- Sr₂AlSnAs (P2₁/m): ML-r2SCAN+rVV10 minimum lattice thermal conductivity 0.452 W/(m K)
- Hf4MoC5 (Imm2): ML-DFT-r2SCAN (remark: probably metallic, and in good metals electrons carry most of the heat) minimum lattice thermal conductivity 1.55 W/(m K)
- Ba₂Ca₄Bi₃O₂ (I4/mmm): ML-r2SCAN+rVV10 (remark: probably metallic, and in good metals electrons carry most of the heat) minimum lattice thermal conductivity 0.443 W/(m K)
- N₁₀H₁₂O₄S (P2₁): ML-r2SCAN+rVV10 minimum lattice thermal conductivity 1.23 W/(m K)